Estimates, from a fitted model

# ML-estimated fundamental band gap [eV]; ML-estimated highest phonon frequency [meV]
Ag3SbSe3 | 1.6 26.8
In0.7Ga0.3N | 1.4 81.7
GaAsS4 | 2.8 54.4
La0.77Y0.23H3 | 2.1 197
SnTe0.1675O0.5025S0.3I0.03 | 1.1 63.6
orthorhombic CdRuS3 (Pnma) | 0.64 48.5
K2Ti4O9 | 3.3 112
ScAgS2 | 2.1 42.4
Rb2AgPSe4 | 2.0 56.6
hexagonal PO2 (P6/mmm) | 6.3 168
RbYF4 | 10.5 53.4
Tl4Te16Ge7 | 0.65 29.4
Ir6N32O21 | 2.2 238
Rb3SbBiCl9 | 2.7 38.6
Ba3GaClO4 | 4.7 81.7
monoclinic H24PdBr2N8 (P21/c) | 3.0 441
Ca3ZrSe7 (Imm2) | 1.5 32.8
CeTi0.08Te1.87 | 0.57 22.0
CdFe1.79Se2.4S0.6 | 0.9 41.7
Bi4As2O11 | 3.1 106
Cd2H9C6BrN12 | 4.2 447
K3Pr4Cl15 | 6.1 29.4
Ba2P1.3Bi0.7Se5 | 1.7 55.3
GdSbBiClO4 | 2.2 69.9